Machine-learning estimates, not calculations

| Formula | Space group | System | Theory | Result |
|---|---|---|---|---|
| θ-Al2O3 | - | Be_Al-Mg_Al complex | ML-estimated HSE06 | binding energy (positive if they attract) (Fermi level at mid-gap) -0.49 eV |
| cubic diamond (C) | - | nearest-neighbor pair of a F_i interstitial and boron at a carbon site | ML-estimated HSE06 | binding energy (positive if they attract) (Fermi level at the valence band's top) 0.28 eV |
| wurtzite GaN | - | extra Ni atom between lattice sites with an extra C atom between lattice sites as its nearest neighbour | surrogate HSE06 | Fermi-level-dependent binding energy at the valence band's top -1.62 eV |
| zircon (ZrSiO4) | - | Hf on Si's site next to a vacancy of Si | ML-HSE06 | pair binding energy for a Fermi level at the valence band's top 1.24 eV |
| wurtzite AlN | - | Sn on Al's site next to a vacancy of N | ML-predicted HSE06 | binding energy (positive if they attract) (Sn_Al(+1) + v_N(0) → Sn_Al–v_N(+1)) 1.78 eV |
| crystalline InGaZnO4, with Ga and Zn ordered in rows | - | nearest-neighbour configuration of the Zn-on-Ga substitution and substitutional Sc on the In site | estimated HSE06 | fixed-charge binding energy for Sc_In(0) + Zn_Ga(-1) → Sc_In–Zn_Ga(-1) 0.02 eV |
| 4H-SiC | P63mc | P on Si's site next to vanadium (V, which isn't a vacancy) on C's site | ML-predicted HSE06 | binding energy (positive if they attract) (P_Si(+1) + vanadium_C(+1) → P_Si–vanadium_C(+2)) 0.13 eV |
| zinc-blende GaAs | - | 1NN complex of substitutional Sn on the Ga site with Se at a site normally held by As | ML-predicted HSE06 | defect-pair binding energy for Se_As(+1) + Sn_Ga(+1) + 2 e⁻ → Se_As–Sn_Ga(0) 0.16 eV |
| monoclinic HfO2 | P21/c | single Mg atom replacing Hf and Ag occupying one Hf site on neighbouring sites | ML-HSE06 | binding energy, neutral complex from neutral partners 0.99 eV |
| Hf0.5Zr0.5O2 in hafnia's polar orthorhombic form, with Hf and Zr in alternate (001) planes | - | vacant Zr site beside a P atom occupying a Hf site | estimated HSE06 | energy gain upon P_Hf(-1) + v_Zr(-4) → P_Hf–v_Zr(-5) 0.21 eV |
| α-quartz SiO2 | - | Sr substituting for Si paired with a H atom at an interstitial site | estimated HSE06 | equilibrium binding energy at mid-gap 3.8 eV |
| diamond cubic Si | Fd-3m | single Ag atom replacing Si directly beside C occupying one Si site | ML-HSE06 | fixed-charge binding energy (q = -1) 0.91 eV |
| beta-Ga2O3 | C2/m | Sn-on-Ga substitution as a nearest neighbour of substitutional Mo on the Ga site | ML-HSE06 | binding energy (positive if they attract) (Mo_Ga(+2) + Sn_Ga(+1) → Mo_Ga–Sn_Ga(+3)) -0.72 eV |
| fluorite CaF2 | - | 1NN complex of Si occupying one F site with the Na_Ca substitutional defect | ML-estimated HSE06 | binding energy associated with Na_Ca(-1) + Si_F(+1) → Na_Ca–Si_F(0) 1.19 eV |
| Cu2O | Pn-3m | one Li atom in an interstitial position with Al substituting for Cu as its nearest neighbour | ML-HSE06 | binding energy (positive if they attract) (Fermi level at the valence band's top) -2.32 eV |
| SiGe, ordered as zinc blende (the real alloy is random) | - | nearest-neighbor pair of substitutional S on the Si sublattice and substitutional Ga on the Si sublattice | ML-HSE06 | binding energy of the pair in charge state 0 0.37 eV |